# Learned estimates of DFT results for possibly hypothetical materials

When tetragonal LaOF(101) grown on cubic ZrO2(111) is calculated with ML-r²SCAN+rVV10 (remark: this method failed a lab check), the interface separation energy is 1.58 J/m^2.

When cubic NbO(110) grown on trigonal CaMg2Bi2(0001) is calculated with ML-r²SCAN+rVV10 (remark: this method failed a lab check), the interface separation energy is 1.39 J/m^2.

We ran ML-r²SCAN+rVV10 on orthorhombic LiB3O5(100) grown on β-TeO3(01-12) (remark: this method failed a lab check) and found that its interface separation energy is 1.74 J/m^2.

We ran ML-r²SCAN+rVV10 on body-centered cubic Mo(110) grown on hexagonal MoTe2(0001), lattice match 2 (remark: this method failed a lab check) and found that its interface separation energy is 1.49 J/m^2.

When orthorhombic YAlO3(100) grown on tetragonal Ni3P(110) is calculated with ML-r²SCAN+rVV10 (remark: this method failed a lab check), the interface separation energy is 1.45 J/m^2.

When tetragonal CuAl2(110) grown on cubic BAs(111)B is calculated with ML-r²SCAN+rVV10 (remark: this method failed a lab check), the interface separation energy is 1.94 J/m^2.

When I4/mmm MoSi2(001) on I4/mmm Ba4As2O(001) is calculated with ML-r²SCAN+rVV10 (remark: this method failed a lab check), the interface separation energy is 1.08 J/m^2.

When L12 Ni3Si(111) grown on tetragonal InGaSb2(100) [zincblende (110)] is calculated with ML-r²SCAN+rVV10 (remark: this method failed a lab check), the interface separation energy is 1.90 J/m^2.